Estimates, from a fitted model

Columns: ML-estimated volume per atom [Å³]; ML-estimated melting point [K]
Ni₂.₉₄Mn₀.₀₆S₄: 15.44 1200
TmCuAs: 18.32 1800
Be₃As₄H₂₀C₄N₂O₁₂ (C2/c): 10.08 560
CsKSH4O6 (P212121): 13.85 640
MgTb₂Si₂: 21.7 1900
BaNa2As2H16S6O8 (C2/c): 13.36 540
AlCuH₈N₄Cl₄: 12.35 500
PrInFe2: 19.79 1300
La₀.₉₅Eu₀.₀₅Pd₃: 18.33 1800
BaFe₂Ge₄S₆: 21.1 1100
CaFeBO₄: 11.04 1600
Ti5Sb2Ru: 17.95 1900
Rb₂EuTa₅O₁₅: 13.95 2000
DyBi₁₃: 33.0 630
NaEu₃GeCl₃O₄: 19.31 1400
Ag₂MnIn: 17.93 1100
CsBiP₄O₁₂: 14.60 1100
Na₂TeF₆: 14.58 710
Dy₃Cu₃Ni₃P₄: 15.02 1600
SiF₅: 14.37 210
Dy₄Ge₂Se₃O₇: 15.69 1800
Co₂RuSi: 11.70 1600
Li3WClO4: 13.80 1100
Mn₂In₂Mo₃H₂O₁₇: 13.72 1200
Nb₇O₁₃: 11.69 2200
Cs₂ScBr₆: 35.2 980
Pr₆SnBi₂: 31.8 1700
Sm₃Si₁₃O₄: 17.23 1400
Ba₂Cu(BO₂)₆: 11.88 1300
BaRe₂H₆CS₂O₁₀: 13.01 740
HfH₄N₂O₉: 10.50 580
Cs₄Ca₃H₁₀: 21.8 920